Estimates for ideal, clean interfaces

crystal, theory, remark, interfacial work of separation [J/m²]
cubic LaRh2(110) covered by CsCl-type NdHg(110), ML-r2SCAN+rVV10, -, 2.87
tetragonal Pt3Ge(112) covered by monoclinic ZrTe3(10-1), ML-r2SCAN+rVV10, -, 1.77
cubic KMgF3(100) covered by cubic FeCo(110), ML-r2SCAN+rVV10, this method failed a lab check: work of separation, 0.64
Os(0001) on a WO3(−101) (monoclinic tungsten trioxide type) substrate, ML-r2SCAN+rVV10, this method failed a lab check: a work of adhesion's change between two substrates, 0.92
rhombohedral RbTmS2(0001) covered by orthorhombic ZrTe5(010), ML-r2SCAN+rVV10, this method failed a lab check: work of separation, 0.35
tetragonal YPO4(110) covered by orthorhombic Ti3B4(001), ML-r2SCAN+rVV10, this method failed a lab check: work of separation, 1.41
tetragonal CuInSe2(110) covered by orthorhombic CoGe2(110), ML-r2SCAN+rVV10, this method failed a lab check: work of separation, 1.35
Ag(111) on a GaN(10−10) (wurtzite type) substrate, ML-r2SCAN+rVV10, this method failed its lab check, 1.4
tetragonal Zr3Te(110) covered by tetragonal FePd(001), ML-r2SCAN+rVV10, -, 4.47
rhombohedral LaCuO2(11-20) covered by rhombohedral Sb(0001), ML-r2SCAN+rVV10, this method failed a lab check: work of separation, 0.41
HfO2(010) (Pbca) covered by cubic HoTl(110), ML-r2SCAN+rVV10, this method failed a lab check: work of separation, 1.97
orthorhombic CsCuO(100) covered by trigonal ZrTe2(0001), ML-r2SCAN+rVV10, this method failed a lab check: work of separation, 0.47
β-W(110) covered by orthorhombic Zr2Se(100), ML-r2SCAN+rVV10, -, 2.81
Fd-3m Ti2C(100) on F-43m ScPtSb(100), ML-r2SCAN+rVV10, this method failed a lab check: work of separation, 2.55
P63/mmc MnSb(10-10) on P-4m2 AlInAs2(001) [zincblende (100)], ML-r2SCAN+rVV10, this method failed a lab check: work of separation, 0.89
Pbam Ru5Si3(110) on F-43m YNiSb(110), ML-r2SCAN+rVV10, this method failed a lab check: work of separation, 2.81
Cmcm ZrSi2(021) on Pnma SrTa2O6(100), ML-r2SCAN+rVV10, this method failed a lab check: work of separation, 0.88
rhombohedral BaTiO3(11-20) covered by antifluorite Mg2Si(110), ML-r2SCAN+rVV10, -, 1.38
rhombohedral LiCoO2(0001) covered by β-TeO3(0001), ML-r2SCAN+rVV10, -, 2.18
tetragonal CaMoO4(101) covered by orthorhombic Si2N2O(110), ML-r2SCAN+rVV10, -, 1.15
cubic BeSe(111)A covered by hexagonal Sc2O2S(0001), ML-r2SCAN+rVV10, -, 1.83
cubic CaO(100) covered by hexagonal Pr(0001), ML-r2SCAN+rVV10, this method failed a lab check: work of separation, 0.88
cubic TiN(100) covered by hexagonal TiB2(0001), ML-r2SCAN+rVV10, -, 3.41
pyroxene-type BiGaO3(100) covered by orthorhombic Mo2C(010), ML-r2SCAN+rVV10, this method failed a lab check: work of separation, 2.63
tetragonal Ba2TiSi2O8(110) covered by α-Ti3SiC2(0001), ML-r2SCAN+rVV10, this method failed a lab check: work of separation, 2.32
P6/mmm HfB2(10-11) on P63/mcm Nb5N6(0001), ML-r2SCAN+rVV10, -, 2.73
orthorhombic Sr3Sn2O7(100) covered by hexagonal NiSb(10-11), ML-r2SCAN+rVV10, this method failed a lab check: work of separation, 1.05
cubic KZnF3(100) covered by orthorhombic YGe3(001), ML-r2SCAN+rVV10, this method failed a lab check: work of separation, 1.03
rhombohedral RbDyS2(10-11) covered by orthorhombic Ru2Si(100), ML-r2SCAN+rVV10, this method failed a lab check: work of separation, 1.49
hexagonal ZnS(0001)A covered by hexagonal Zn(0001), ML-r2SCAN+rVV10, this method failed a lab check: work of separation, 0.42
tetragonal LaOF(101) covered by orthorhombic PtGe2(110), ML-r2SCAN+rVV10, this method failed a lab check: work of separation, 0.79
rhombohedral CdCN2(11-20) covered by D0a TaNi3(001), ML-r2SCAN+rVV10, this method failed a lab check: work of separation, 1.48